Read every value below as a machine-learned estimate of what the stated method would give, not as a calculation or measurement. Some random noise has been added.

The surrogate HSE06 data give the binding energy (positive if they attract) (between neutral defects) for Ag on the Si site neighboring Ga on the Si site (Ag_Si–Ga_Si) in zincblende SiGe (No. 216, compositionally ordered alloy) as about 0.16 eV.
Checked the surrogate HSE06 incremental binding energy (separate cluster and interstitial minus the combined complex, all neutral) for the complex formed when interstitial molybdenum joins the dopant-decorated vacancy Al2V in diamond cubic Si (Fd-3m, No. 227) and got 2.4 eV.
Result for a vacancy with two S and one Ge on neighbouring lattice sites in diamond cubic Si (Fd-3m), surrogate HSE06 level, cluster binding energy (isolated neutral vacancy and dopants minus the neutral cluster): about 6.3 eV.
Q: What is the surrogate HSE06 pairing energy (positive = bound) for neutral defects for a substitutional Nb impurity at the Ge site adjacent to a substitutional Se impurity at the Ge site in zinc blende SiGe (alloy with ordered site occupancy)? A: 1.02 eV.
For P on Si's site next to interstitial N in zinc-blende SiGe (F-43m, an ordered alloy), surrogate HSE06 gives the pairing energy (> 0 is attractive) for neutral defects as 0.94 eV.
The short answer is that the surrogate HSE06 neutral-interstitial binding energy for an interstitial nitrogen atom held at a vacant site bordered by two B in substitutional positions in diamond cubic Si is 3.9 eV.
Question: For diamond cubic Si (Fd-3m) containing an extra chromium atom between lattice sites attached to a dopant-vacancy complex of composition Ga2V, what is the incremental binding energy (separate cluster and interstitial minus the combined complex, all neutral) in surrogate HSE06? Answer: 2.3 eV.
For C on Ge's site next to interstitial Fe in diamond-cubic Ge (Fd-3m), surrogate HSE06 gives the binding energy (positive if bound) for neutral pair from neutral constituents as 1.3 eV.
Going by surrogate HSE06, the binding energy of the complex (positive if bound) for neutral pair from neutral constituents for a substitutional yttrium impurity neighboring a substitutional aluminum impurity in diamond cubic Si (Fd3̄m) should be 1.2 eV.
The surrogate HSE06 binding energy (positive if they attract) (between neutral defects) for Sc on Si's site next to interstitial Cu in diamond cubic Si (Fd-3m) is about 2.78 eV.
Next is P on Ge's site next to S on Ge's site in zinc-blende SiGe (F-43m, an ordered alloy), where surrogate HSE06 puts the binding energy of the complex (neutral defects, > 0 is attractive) at 0.55 eV.
Entry for the Li_Ge–Ta_Ge center in diamond-cubic germanium (Fd-3m): surrogate HSE06 binding energy of the complex for neutral pair from neutral constituents (energy released on pairing) = 2.50 eV.
Evaluating the binding energy (positive if they attract) (between neutral defects) for Bi on Ge's site next to Fe on Ge's site in diamond-cubic Ge (Fd-3m) with surrogate HSE06 gives 1.3 eV.
